Estimates for ideal, clean interfaces

ML-predicted r²SCAN+rVV10 run on Cmcm BaZnOS(110) on P-4m2 InGaSb2(100) [zincblende (110)] finished: work of separation = 0.88 J/m²
ML-predicted r²SCAN+rVV10 run on NaTaO3 (001)/K (110) interface (remark: this method failed a lab check: a work of adhesion's change between two substrates) finished: work of separation = 0.77 J/m²
ML-predicted r²SCAN+rVV10 run on P42/nmc HfO2(100) on P-3m1 SrZn2As2(0001) finished: work of separation = 1.27 J/m²
ML-predicted r²SCAN+rVV10 run on ThRh3 (111)/CuAu3 (111) junction finished: work of separation = 3.19 J/m²